Properties predicted by machine learning for real and hypothetical materials

SnTe(100)/Cu<sub>3</sub>NbS<sub>4</sub>(100), coincidence cell 2 was studied in ML-r2SCAN+rVV10 (remark: this method failed a lab check), where its W<sub>sep</sub> equals 0.69 J/m².

SiO<sub>2</sub>(101) [P4<sub>1</sub>2<sub>1</sub>2]/SrMg<sub>2</sub>Bi<sub>2</sub>(10-11) was studied in ML-r2SCAN+rVV10 (remark: this method failed a lab check), where its W<sub>sep</sub> equals 1.67 J/m².